Estimated by a model fitted to DFT

With surrogate r2SCAN+rVV10, we obtain for rhombohedral Bi<sub>4</sub>Se<sub>3</sub> (0001) on a rhombohedral Sb<sub>2</sub>TeSe<sub>2</sub> (0001) substrate (remark: this method failed a lab check: work of separation) a W<sub>sep</sub> of 0.35 J m⁻². Calculations on Pu2C3-type Y<sub>2</sub>C<sub>3</sub> (110) on a rhombohedral KYS<sub>2</sub> (10-14) substrate with surrogate r2SCAN+rVV10 (remark: this method failed a lab check: work of separation) yield a W<sub>sep</sub> of 1.08 J m⁻². Calculations on cubic GeTe (110) on a monoclinic As<sub>2</sub>Se<sub>3</sub> (010) substrate with surrogate r2SCAN+rVV10 yield a W<sub>sep</sub> of 0.38 J m⁻². Calculations on Zn(0001) on Al-ended Ta2AlC(0001) (211 MAX structure) with surrogate r2SCAN+rVV10 (remark: this method has passed no lab check, and failed one on pairs that react) yield a W<sub>sep</sub> of 1.98 J m⁻². Calculations on trigonal Sb<sub>2</sub>Te (0001) on a marcasite-type NiSb<sub>2</sub> (010) substrate with surrogate r2SCAN+rVV10 yield a W<sub>sep</sub> of 0.51 J m⁻². With surrogate r2SCAN+rVV10, we obtain for Pm-3n V3Sb(100) on I-42d SiO2(001) (remark: this method failed a lab check: work of separation) a W<sub>sep</sub> of 3.46 J m⁻². With surrogate r2SCAN+rVV10, we obtain for orthorhombic Cu<sub>3</sub>Sn (001) on a face-centered cubic Ag (100) substrate a W<sub>sep</sub> of 1.76 J m⁻². Calculations on orthorhombic CuTe (001) on a h-YInO<sub>3</sub> (10-10) substrate with surrogate r2SCAN+rVV10 (remark: this method failed a lab check: work of separation) yield a W<sub>sep</sub> of 0.37 J m⁻². Calculations on B1 LiF (100) on a cubic MgS (100) substrate with surrogate r2SCAN+rVV10 yield a W<sub>sep</sub> of 0.36 J m⁻². With surrogate r2SCAN+rVV10, we obtain for cubic NdB<sub>6</sub> (111) on a tetragonal ZrH<sub>2</sub> (101) substrate a W<sub>sep</sub> of 2.03 J m⁻². Calculations on hexagonal NbN (10-11) on a monoclinic AlNbO<sub>4</sub> (001) substrate with surrogate r2SCAN+rVV10 (remark: this method failed a lab check: work of separation) yield a W<sub>sep</sub> of 2.02 J m⁻². With surrogate r2SCAN+rVV10, we obtain for hexagonal Ru<sub>7</sub>B<sub>3</sub> (0001) on a trigonal Co<sub>2</sub>AlSi<sub>2</sub> (0001) substrate a W<sub>sep</sub> of 4.66 J m⁻². Calculations on cubic HfW<sub>2</sub> (111) on a body-centered cubic Mo (100) substrate with surrogate r2SCAN+rVV10 yield a W<sub>sep</sub> of 5.4 J m⁻². With surrogate r2SCAN+rVV10, we obtain for CuZn (110) on top of YVO<sub>4</sub> (100) (remark: this method failed a lab check: a work of adhesion's change between two substrates) a W<sub>sep</sub> of 0.57 J m⁻². Calculations on face-centered cubic Au (110) on a tetragonal NbRu (110) substrate with surrogate r2SCAN+rVV10 yield a W<sub>sep</sub> of 3.51 J m⁻². Calculations on Os(0001) on TiSi2(010) (C49 structure) with surrogate r2SCAN+rVV10 (remark: this method has passed no lab check, and failed one on pairs that react) yield a W<sub>sep</sub> of 4.54 J m⁻². With surrogate r2SCAN+rVV10, we obtain for monoclinic Ba<sub>2</sub>Bi<sub>2</sub>O<sub>5</sub> (100) on a tetragonal Sr<sub>3</sub>Ti<sub>2</sub>O<sub>7</sub> (001) substrate a W<sub>sep</sub> of 0.45 J m⁻². Calculations on hexagonal Hf<sub>5</sub>Ge<sub>3</sub> (10-11) on a rhombohedral RbTbS<sub>2</sub> (10-14) substrate with surrogate r2SCAN+rVV10 (remark: this method failed a lab check: work of separation) yield a W<sub>sep</sub> of 1.58 J m⁻². With surrogate r2SCAN+rVV10, we obtain for hexagonal AuSn (10-11) on a tetragonal Ta<sub>3</sub>B<sub>2</sub> (110) substrate a W<sub>sep</sub> of 3.14 J m⁻². Calculations on Pnma Ba3GeO(010) on I-4 Cu2ZnSnS4(001) with surrogate r2SCAN+rVV10 yield a W<sub>sep</sub> of 1.66 J m⁻². With surrogate r2SCAN+rVV10, we obtain for rhombohedral Y<sub>2</sub>C (10-14) on a hexagonal WC (10-10) substrate a W<sub>sep</sub> of 3.14 J m⁻². With surrogate r2SCAN+rVV10, we obtain for rhombohedral Ni<sub>3</sub>S<sub>2</sub> (01-12) on a cubic ZrRu (111) substrate a W<sub>sep</sub> of 3.66 J m⁻². With surrogate r2SCAN+rVV10, we obtain for orthorhombic PdGe (101) on a hexagonal SrAgP (10-10) substrate (remark: this method failed a lab check: work of separation) a W<sub>sep</sub> of 1.32 J m⁻². With surrogate r2SCAN+rVV10, we obtain for α-Ta (100) on a pyrochlore La<sub>2</sub>Sn<sub>2</sub>O<sub>7</sub> (100) substrate (remark: this method failed a lab check: work of separation) a W<sub>sep</sub> of 3.42 J m⁻².